Estimates from a network trained on simulations for possibly hypothetical materials (not simulated directly)

Formula & Symmetry & System & Functional & Remark & Result \\
\hline
In$_{0.5625}$Ga$_{0.4375}$As/In$_{0.4375}$Al$_{0.5625}$As grown on InAs(110) & - & - & ML-HSE06 + SOC & this method failed a lab check & conduction band step from the first layer to the second layer 0.57 eV \\
Ir(111) deposited on rock salt-structured TiC(110) & - & - & ML-r²SCAN+rVV10 & this method failed a lab check & work of separation (WoS) 5.30 J m-2 \\
orthorhombic BGeCN & No. 31 & - & ML-r²SCAN & - & average LTC at 300 K excluding isotope scattering, from r2SCAN Boltzmann transport calculations 197 W/(m·K) \\
triclinic Sb$_{2}$S$_{3}$ & No. 2 & C at the Sb position & ML-DD-RSH-CAM & further charges may be stable & charge-state transition level (+/0) referenced to the VBM 0.95 eV \\